Predictions of a model fitted to DFT for possibly hypothetical materials (not calculations).

Within ML-r2SCAN, quasi-harmonic to first order, B2BeO4 [Pnma] is found to have a mean linear thermal expansion at 300 K by r2SCAN of 3.9 10⁻⁶/K.
Cu2CdSnSe4 [I-42m] was studied in ML-r2SCAN meta-GGA, where its mean linear thermal expansion at 300 K equals 9.1 ppm/K.
Within ML-r2SCAN meta-GGA, Ge3HfTi2 [R3m] is found to have a mean linear thermal expansion at 300 K of 10.1 ppm/K.
Pt3Ga7 [Im-3m] was studied in ML-r2SCAN meta-GGA, where its mean linear thermal expansion at 300 K equals 12.1 ppm/K.
Na2O6PaU [Cc] was studied in ML-r2SCAN, quasi-harmonic to first order, where its mean linear thermal expansion at 300 K by r2SCAN equals 10.9 10⁻⁶/K.
Within ML-r2SCAN, quasi-harmonic to first order, C4O11Si3Sr3Ti5 [P-6] is found to have a mean linear thermal expansion at 300 K by r2SCAN of 6.7 10⁻⁶/K.
CdLi4P2 [R3m] was studied in ML-r2SCAN+rVV10, quasi-harmonic to first order, where its mean linear thermal expansion at 300 K by r2SCAN equals 24.7 10⁻⁶/K.
CaCuNi [P6/mmm] was studied in ML-r2SCAN meta-GGA, where its mean linear thermal expansion at 300 K equals 14.7 ppm/K.
NbSnV4 [F-43m] was studied in ML-r2SCAN meta-GGA, where its mean linear thermal expansion at 300 K equals 7.4 ppm/K.
Al3B6Ti20 [Fm-3m] was studied in ML-r2SCAN, quasi-harmonic to first order, where its mean linear thermal expansion at 300 K by r2SCAN equals 7.4 10⁻⁶/K.
MoRu3 [P-6m2] was studied in ML-r2SCAN meta-GGA, where its mean linear thermal expansion at 300 K equals 7.0 ppm/K.
CHf8N7 [Fm-3m] was studied in ML-r2SCAN meta-GGA, where its mean linear thermal expansion at 300 K equals 6.5 ppm/K.
Bi2S3 [R-3m] was studied in ML-r2SCAN+rVV10, where its mean linear thermal expansion at 300 K equals 14.3 ppm/K.
Within ML-r2SCAN, quasi-harmonic to first order, C3Lu4 [I-43d] is found to have a mean linear thermal expansion at 300 K by r2SCAN of 9.0 10⁻⁶/K.
Within ML-r2SCAN meta-GGA, IrNi5Rh4 [C2/m] is found to have a mean linear thermal expansion at 300 K of 10.0 ppm/K.
Within ML-r2SCAN, quasi-harmonic to first order, As4Ni4VZr2 [Pm] is found to have a mean linear thermal expansion at 300 K by r2SCAN of 10.9 10⁻⁶/K.
HfNaO4Y [Pmc21] was studied in ML-r2SCAN, quasi-harmonic to first order, where its mean linear thermal expansion at 300 K by r2SCAN equals 9.8 10⁻⁶/K.
Within ML-r2SCAN meta-GGA, CsMo3Te3 [P63/m] is found to have a mean linear thermal expansion at 300 K of 18.2 ppm/K.
Nb3Pt2Ru [Pmma] was studied in ML-r2SCAN, quasi-harmonic to first order, where its mean linear thermal expansion at 300 K by r2SCAN equals 7.7 10⁻⁶/K.
IrNi3Rh [P-1] was studied in ML-r2SCAN, quasi-harmonic to first order, where its mean linear thermal expansion at 300 K by r2SCAN equals 9.9 10⁻⁶/K.
Within ML-r2SCAN meta-GGA, BaMg3Sn2 [P-62m] is found to have a mean linear thermal expansion at 300 K of 17.1 ppm/K.
HgIn2Te [Cmcm] was studied in ML-r2SCAN, quasi-harmonic to first order, where its mean linear thermal expansion at 300 K by r2SCAN equals 23.7 10⁻⁶/K.
O3Ta [Fddd] was studied in ML-r2SCAN meta-GGA, where its mean linear thermal expansion at 300 K equals 1.7 ppm/K.
Am2InO7Sb [Imma] was studied in ML-r2SCAN, quasi-harmonic to first order, where its mean linear thermal expansion at 300 K by r2SCAN equals 7.6 10⁻⁶/K.
Within ML-r2SCAN, quasi-harmonic to first order, B3Rh4Sb [P63/mmc] is found to have a mean linear thermal expansion at 300 K by r2SCAN of 9.2 10⁻⁶/K.
Within ML-r2SCAN+rVV10, quasi-harmonic to first order, C6Fe [P6/mmm] is found to have a mean linear thermal expansion at 300 K by r2SCAN of 6.5 10⁻⁶/K.
Within ML-r2SCAN, quasi-harmonic to first order, Cu6Ga5ScSr [P21/m] is found to have a mean linear thermal expansion at 300 K by r2SCAN of 16.7 10⁻⁶/K.
Hg4LaN2 [P42/mnm] was studied in ML-r2SCAN meta-GGA, where its mean linear thermal expansion at 300 K equals 18.1 ppm/K.
Within ML-r2SCAN, quasi-harmonic to first order, La12Y3Mg3N7 [P-1] is found to have a mean linear thermal expansion at 300 K by r2SCAN of 9.6 10⁻⁶/K.
Within ML-r2SCAN, quasi-harmonic to first order, YIrSi3 [Cmmm] is found to have a mean linear thermal expansion at 300 K by r2SCAN of 8.0 10⁻⁶/K.
NaAlSiMo2O7 [P-1] was studied in ML-r2SCAN meta-GGA, where its mean linear thermal expansion at 300 K equals 6.1 ppm/K.
Within ML-r2SCAN meta-GGA, Zn5As2S10 [C222] is found to have a mean linear thermal expansion at 300 K of 9.6 ppm/K.